ML-r2SCAN with HSE06's shift predicts that amorphous Te40Si23Se37 (remark: a learned potential made the glass; this method failed a lab check) has an estimated Tauc gap of 1.21 eV.

ML-r2SCAN+rVV10 gives SrSc₅Sb₃ (space group I4/mmm, #139) a G of 38.4 GPa.

an ML model of the study of a defect (r2SCAN, against HSE06's band edges) predicts that Mg on Al's site in Al2SiTe (space group I-42d) (remark: further charges may be stable) has an E_form (mid-gap Fermi level, growth conditions favoring the defect) of 1.51 eV.

ML-DFT (r2SCAN) predicts that the (0 1 3) face of FrOH·H₂O (space group Amm2, #38) has an ionization potential of 4.78 eV.

ML-DFT (r2SCAN) predicts that TiSiOxNy glass (Ti:Si = 74:26, O:N = 66:34) (remark: a learned potential made the glass) has an energy of formation per atom of -2.19 eV per atom.

ML-r2SCAN+rVV10 gives the (213̄7) face of CrSnSe₂ (space group R3̄m, #166) a surface energy γ of 0.56 J m⁻².

ML-r2SCAN+D4 gives Sr₇Li₃Ga₁₄Hg₂ (space group P6̄m2, #187) a bulk modulus B0 of 45.3 GPa.

ML-r2SCAN+rVV10 predicts that Cs₂As₂US₄ (space group C2/m, #12) has a me* of 7.1 m₀.

ML-HSE06 with spin–orbit coupling gives the In₀.₀₆₂₅Ga₀.₉₃₇₅Sb/In₀.₂₅Al₀.₁₈₇₅Ga₀.₅₆₂₅As₀.₂₅Sb₀.₇₅ heterojunction, pseudomorphic on InAs(001) (remark: this method failed a lab check) a valence band lineup (In₀.₀₆₂₅Ga₀.₉₃₇₅Sb measured from In₀.₂₅Al₀.₁₈₇₅Ga₀.₅₆₂₅As₀.₂₅Sb₀.₇₅) of 0.20 eV.

ML-r2SCAN+rVV10 with HSE06 band edges predicts that rhodium trifluoride (011̄2) on a NiSi₃P₄(102) substrate has a valence band lineup (RhF₃ measured from NiSi₃P₄) of -1.35 eV.

ML-r2SCAN+rVV10 with HSE06 band edges predicts that Ni(111) on SiC(110) (zinc blende structure) has a barrier height ΦBn of 0.69 eV.

ML-r2SCAN with HSE06's shift predicts that amorphous Y67Al33 oxide (remark: a learned potential made the glass; this method failed a lab check) has an estimated Tauc gap of 5.49 eV.

ML-BEEF-vdW, on RPBE's structures predicts that the (112̄0) face of Ru₃Nb₃Ge₂ (space group R3m, #160) has a ΔE_ads of H* (DFT, BEEF-vdW) of -0.71 eV.

ML-DFT (r2SCAN) gives Ga2W6N9 (space group P-62m) an estimated band gap of 0.00 eV.

ML-r2SCAN, quasi-harmonic to first order gives BTaN2 (space group P63/mmc) a mean linear thermal expansion coefficient at room temperature from r2SCAN of 4.0 ppm/K.

ML-DFT (r2SCAN) predicts that ordered In₁.₅Al₀.₅Co (space group P4/mmm, #123) has a Drude plasma energy ħΩ_p of 3.63 eV.

ML-r2SCAN+U predicts that GaCrRuO₆ (space group P1, #1) has a ΔEf of -1.68 eV per atom.

ML-r2SCAN+rVV10 gives 1L zirconium nitride chloride on a zirconium ditelluride electrode an unrelaxed work of adhesion of 0.21 J m⁻².

ML-r2SCAN+U+rVV10 gives Pb2HF6 (space group C2/m) a me* of 2.47 m₀.

ML-DFT (r2SCAN) gives CsRb₅S₃ (space group R3m, #160) an electronic contribution to the dielectric constant from r2SCAN of 3.21.

ML-r2SCAN with HSE06 band edges predicts that AlGaN₂(0001̄) covered by VNi₃ (remark: this method failed a lab check) has a barrier height ΦBn of 2.01 eV.

ML-DFT (r2SCAN) gives Ca₃Au₇Si₂ (space group P2/m, #10) a ΔEf of -0.60 eV per atom.

ML-DFT (r2SCAN) predicts that a single Al ↔ Si site swap in Al₄Si₃O₁₂ (space group Pnma, #62) (charge: 0) has a defect formation energy E_form of a closely spaced antisite pair of 1.36 eV.

ML-HSE06 with spin–orbit coupling predicts that the CdSe₀.₁₂₅Te₀.₈₇₅/Zn₀.₃₁₂₅Cd₀.₁₈₇₅Mg₀.₅Te heterojunction, pseudomorphic on CdTe(001) (remark: this method failed a lab check) has a valence band lineup (CdSe₀.₁₂₅Te₀.₈₇₅ measured from Zn₀.₃₁₂₅Cd₀.₁₈₇₅Mg₀.₅Te) of 0.22 eV.

ML-r2SCAN+rVV10 gives the (1 0 1) face of ordered Na₀.₅Rb₀.₅CdBr₀.₅Cl₂.₅ (space group Pmc2₁, #26) a surface energy γ of 0.34 J m⁻².

ML-r2SCAN with HSE06's shift predicts that Y₀.₈₇Hf₀.₁₃O₁.₅₆₅ glass (remark: a learned potential made the glass; this method failed a lab check) has an estimated Tauc gap of 5.29 eV.

ML-r2SCAN+rVV10 gives Ge₂₆Se₂₃Te₅₁ glass (remark: a learned potential made the glass) a mass density ρm of 5.04 g/cm³.

an ML model of the study of a defect (r2SCAN, against HSE06's band edges) predicts that interstitial Ag in Sc2O3 (space group R-3c) (remark: further charges may be stable) has an E_form (mid-gap Fermi level, growth conditions favoring the defect) of 4.63 eV.

ML-DFT (r2SCAN) predicts that Sn₀.₆₈Zn₀.₂₁Ge₀.₁₁O₁.₇₉ glass (remark: a learned potential made the glass) has a static dielectric constant ε0 of 14.1.

ML-r2SCAN+rVV10 predicts that the (1 0 0) face of Ca₄PtTe₃ (space group Pm3̄m, #221) has a surface energy γ of 0.46 J m⁻².

an ML model of a learned potential predicts that amorphous Si13S7Se80 has a ρ_mass of 3.56 g/cm³.

ML-DFT (r2SCAN) gives Re₂O₃(PO₄)₂ (space group Pnma, #62) an estimated band gap of 0.08 eV.